formula; space group; functional; electrical resistivity at 300 K [μΩ·cm]
cubic barium platinum germanide (Ba3Pt4Ge4); I-43m; ML-PBEsol+SOC; 81
orthorhombic Al6Be2MgNiY; Pnma; ML-r2SCAN meta-GGA; 17.3
tetragonal Ni-Al compound Ni2Al3; I4/mmm; ML-r2SCAN meta-GGA; 6.6
HfPdGa2; P4/mmm; ML-r2SCAN meta-GGA; 16.4
Th2InGe2; P4/mbm; ML-r2SCAN meta-GGA; 58
LaRu2B2; Fddd; ML-r2SCAN meta-GGA; 57
orthorhombic Mn3Ni3SiTa4Zn; Pnma; ML-r2SCAN meta-GGA; 120
tetragonal Y-In compound Y2In; I4/mcm; ML-PBEsol+SOC; 70
trigonal Tb-Al-Fe-Rh compound TbAl4FeRh2; P3m1; ML-r2SCAN meta-GGA; 36.5
rhombohedral Sc-Hf-Cu-Al compound ScHfCuAl3; R3m; ML-r2SCAN meta-GGA; 28.3
monoclinic La3Sb2Te; C2/m; ML-r2SCAN meta-GGA; 24.4
tetragonal yttrium ruthenium arsenide (YRu2As2); I4/mmm; ML-r2SCAN meta-GGA; 35.6
Bi2Au3Sn5; Cmc21; ML-r2SCAN meta-GGA; 69
hexagonal titanium copper silicide (Ti3Cu4Si2); P-62m; ML-DFT (PBEsol); 84
tetragonal calcium yttrium indium nitride (CaY2InN); P4/mmm; ML-DFT (PBEsol); 43.7
orthorhombic terbium indium silicide (Tb2In3Si); Pmm2; ML-r2SCAN meta-GGA; 39.4
orthorhombic La-Cu-Ag compound La2CuAg; Amm2; ML-r2SCAN meta-GGA; 66
orthorhombic Pd-Bi compound Pd2Bi3; Ccce; ML-r2SCAN meta-GGA; 36.2
Y13Zn3InPd4Au; P1; ML-DFT (PBEsol); 185
orthorhombic titanium vanadium boride (TiVB2); Pmma; ML-r2SCAN meta-GGA; 15.8
orthorhombic Np35Ru3S29Se7; P2221; ML-r2SCAN meta-GGA; 127
Ti5Si3; I4/mcm; ML-PBEsol+SOC; 79
Sc3GaAl2; P4/mmm; ML-r2SCAN meta-GGA; 22.7
orthorhombic Y-V compound Y3V5; Fmmm; ML-r2SCAN meta-GGA; 171
tetragonal Y-Cd-Sn compound YCd2Sn; P4/mmm; ML-r2SCAN meta-GGA; 12.8
monoclinic As3Cr4SeV; C2/m; ML-r2SCAN meta-GGA; 90
tetragonal Ta-Ga compound TaGa3; I422; ML-r2SCAN meta-GGA; 34.8
cubic titanium carbide (TiC); Fm-3m; ML-DFT (PBEsol); 10.9
hexagonal Ag-Ni compound AgNi3; P-6m2; ML-r2SCAN meta-GGA; 4.7
CaZr3InGa3Ge4; P4mm; ML-r2SCAN meta-GGA; 27.7
monoclinic molybdenum nitride (Mo36N19); C2/m; ML-DFT (PBEsol); 71
Y2Ni3Ge5; Cmc21; ML-r2SCAN meta-GGA; 45.1